Machine-learning estimates (not simulated directly).

Calculations on marinite lithium manganese sulfate with ML-r2SCAN+U yield a mean electron effective mass of 0.8 electron masses.
Calculations on FMo$_{4}$O$_{16}$Y$_{3}$ (P-1, #2) with ML-r2SCAN meta-GGA yield a mean electron effective mass of 4 electron masses.
Calculations on ClGeLaO$_{3}$ (C2/m, #12) with ML-r2SCAN meta-GGA yield a mean electron effective mass of 0.7 electron masses.
Calculations on CH$_{10}$AlFN$_{2}$O$_{6}$P$_{2}$ (Cmcm, #63) with ML-r2SCAN+rVV10 yield a mean electron effective mass of 0.6 electron masses.
Calculations on Cs$_{2}$Mo$_{3}$O$_{12}$Te (P6$_{3}$, #173) with ML-r2SCAN meta-GGA yield a mean electron effective mass of 7 electron masses.
With ML-r2SCAN meta-GGA, we obtain for BaO$_{6}$PtSe (P312, #149) a mean electron effective mass of 1.6 electron masses.
With ML-r2SCAN+rVV10, we obtain for Zn2H20C31N6O11 (P4/mnc) a mean electron effective mass of 8 electron masses.
Calculations on Y3O4F (R3m) with ML-r2SCAN meta-GGA yield a mean electron effective mass of 0.8 electron masses.
With ML-r2SCAN+rVV10, we obtain for Cs3Cd6In2P7 (P1) a mean electron effective mass of 0.16 electron masses.
Calculations on F$_{5}$LiZn$_{2}$ (P3$_{1}$, #144) with ML-r2SCAN meta-GGA yield a mean electron effective mass of 0.5 electron masses.
Calculations on Ba$_{2}$HfN$_{6}$W$_{2}$ (R-3m, #166) with ML-r2SCAN meta-GGA yield a mean electron effective mass of 0.7 electron masses.
Calculations on Ge$_{2}$Na$_{3}$S$_{6}$U (C2/m, #12) with ML-r2SCAN meta-GGA yield a mean electron effective mass of 13 electron masses.
Calculations on MgO$_{4}$ScV (C2/m, #12) with ML-r2SCAN+U yield a mean electron effective mass of 8 electron masses.
Calculations on O$_{8}$S$_{2}$SnZn (R-3, #148) with ML-r2SCAN meta-GGA yield a mean electron effective mass of 0.9 electron masses.
With ML-r2SCAN meta-GGA, we obtain for Cu$_{2}$Hg$_{3}$S$_{4}$ (P2$_{1}$/c, #14) a mean electron effective mass of 0.20 electron masses.
Calculations on H$_{2}$LaNa$_{3}$Sb$_{2}$Zn (R3m, #160) with ML-r2SCAN meta-GGA yield a mean electron effective mass of 0.6 electron masses.
With ML-r2SCAN meta-GGA, we obtain for barium gallate (C2, #5) a mean electron effective mass of 0.4 electron masses.
With ML-r2SCAN+rVV10, we obtain for AgF$_{9}$Mo$_{2}$O$_{2}$ (P2/c, #13) a mean electron effective mass of 19 electron masses.
Calculations on Ba2AuRhO6 (P1) with ML-r2SCAN meta-GGA yield a mean electron effective mass of 6 electron masses.
Calculations on As$_{14}$Ga$_{10}$In$_{3}$La (P4/mbm, #127) with ML-r2SCAN meta-GGA yield a mean electron effective mass of 0.09 electron masses.
With ML-r2SCAN+rVV10, we obtain for Ag$_{2}$Cl$_{6}$InK (P2/m, #10) a mean electron effective mass of 0.5 electron masses.
With ML-r2SCAN meta-GGA, we obtain for MgNi$_{2}$Sb$_{2}$Zr (I-42d, #122) a mean electron effective mass of 0.8 electron masses.
Calculations on CsKSe$_{4}$Te (Cm, #8) with ML-r2SCAN+rVV10 yield a mean electron effective mass of 0.4 electron masses.
With ML-r2SCAN+rVV10, we obtain for B5Sb2AsN2 (I212121) a mean electron effective mass of 0.3 electron masses.